Neural-network predictions for real and hypothetical materials (not calculations)

At the ML-HSE06, on the structure from r2SCANh level, SrIn2N2 (space group P63/mmc) shows an ε∞ (HSE06) of 7.83.
At the ML-DFT (r2SCAN) level, Cu2Ga2Te3S (space group C2) shows an ε_elec from r2SCAN of 10.7.
At the ML-hybrid DFT (HSE06) level, tetragonal MgSiN₂ (space group I4̄2d, no. 122) shows a high-frequency dielectric constant ε∞ of 4.06.
At the ML-r2SCAN and r2SCAN+rVV10 level, cubic WScBaRbO₆ (space group F4̄3m, no. 216) shows a high-frequency dielectric constant ε∞ of 4.74.
According to ML-r2SCAN+U and HSE06, monoclinic NiBa₂TeO₆ (space group C2/m, no. 12) has a high-frequency dielectric constant ε∞ of 3.93.
At the ML-hybrid DFT (HSE06) level, K2Be3Ge2S8 (space group C2) shows a high-frequency dielectric constant ε∞ of 4.29.
According to ML-DFT (r2SCAN), orthorhombic As₃Ga (space group Pmc2₁, no. 26) has an ε_elec from r2SCAN of 12.0.
At the ML-r2SCAN and r2SCAN+rVV10 level, Bi3B5O12 (space group Pnma) shows a high-frequency dielectric constant ε∞ of 3.92.
At the ML-DFT (r2SCAN) level, Ti3As2P4O21 (space group R-3) shows an ε_elec from r2SCAN of 3.57.
According to ML-hybrid DFT (HSE06), trigonal Mo₄Y₂LiBa₂O₁₄ (space group P3m1, no. 156) has a high-frequency dielectric constant ε∞ of 5.70.
According to ML-DFT (r2SCAN), tetragonal FeAgSe₂ (space group I4̄2d, no. 122) has an ε_elec from r2SCAN of 10.8.
According to ML-r2SCAN and r2SCAN+rVV10, tetragonal In₂Sr₄Te₂Se₅ (space group P4/mbm, no. 127) has a high-frequency dielectric constant ε∞ of 6.41.
At the ML-hybrid DFT (HSE06) level, monoclinic CsBr₂F₇ (space group P2₁/c, no. 14) shows a high-frequency dielectric constant ε∞ of 2.40.
According to ML-r2SCAN and HSE06, monoclinic ZrScSrN₃ (space group C2/c, no. 15) has a high-frequency dielectric constant ε∞ of 6.65.
According to ML-hybrid DFT (HSE06), hexagonal Sm₃NaGeS₇ (space group P6₃, no. 173) has a high-frequency dielectric constant ε∞ of 6.18.
According to ML-r2SCAN+U and HSE06, monoclinic Sr₃NV₂O₉ (space group C2, no. 5) has a high-frequency dielectric constant ε∞ of 3.58.
At the ML-HSEsol level, cubic ordered Hg₀.₇₅Mg₀.₂₅Se (space group P4̄3m, no. 215) shows a high-frequency dielectric constant ε∞ of 8.02.
According to ML-hybrid DFT (HSE06), tetragonal Ni₂K₃F₇ (space group I4/mmm, no. 139) has a high-frequency dielectric constant ε∞ of 2.17.
According to ML-DFT (r2SCAN), tetragonal MgBa₄SeS₄ (space group I4/m, no. 87) has a high-frequency dielectric constant ε∞ of 4.68.
According to ML-DFT (r2SCAN), monoclinic GaScZn₃SrO₇ (space group Cc, no. 9) has a high-frequency dielectric constant ε∞ of 3.78.
At the ML-hybrid DFT (HSE06) level, triclinic Al₂MgB₂₈ (space group P1, no. 1) shows a high-frequency dielectric constant ε∞ of 9.1.
At the ML-HSE06, on the structure from r2SCAN level, hexagonal Cu₃AmSi₂O₇ (space group P6₃/mmc, no. 194) shows an ε∞ (HSE06) of 3.68.
At the ML-hybrid DFT (HSE06) level, Hg3TiMnO6 (space group C2/c) shows a high-frequency dielectric constant ε∞ of 5.61.
At the ML-hybrid DFT (HSE06) level, CoSbS (space group Pbca) shows a high-frequency dielectric constant ε∞ of 17.4.
According to ML-hybrid DFT (HSE06), orthorhombic NbTaScO₂N₃ (space group Cmc2₁, no. 36) has a high-frequency dielectric constant ε∞ of 6.65.
According to ML-DFT (r2SCAN), orthorhombic AlHgLiF₆ (space group Fmmm, no. 69) has an ε_elec from r2SCAN of 2.38.
At the ML-r2SCAN and HSE06 level, triclinic Cu₂Hf₂Na₂N₄O₁₇ (space group P1̄, no. 2) shows a high-frequency dielectric constant ε∞ of 2.82.
At the ML-hybrid DFT (HSE06) level, hexagonal KHgCO₃F (space group P6̄c2, no. 188) shows a high-frequency dielectric constant ε∞ of 2.64.
According to ML-hybrid DFT (HSE06), cubic Mg₄BaTe₄S (space group P2₁3, no. 198) has a high-frequency dielectric constant ε∞ of 5.22.
According to ML-DFT (r2SCAN), tetragonal KCO (space group I4/mmm, no. 139) has an ε_elec from r2SCAN of 2.60.
According to ML-DFT (r2SCAN), hexagonal ScRbO₂ (space group P6₃/mmc, no. 194) has an ε_elec from r2SCAN of 3.78.
At the ML-hybrid DFT (HSE06) level, BaRa3P4O14 (space group C2/m) shows a high-frequency dielectric constant ε∞ of 2.68.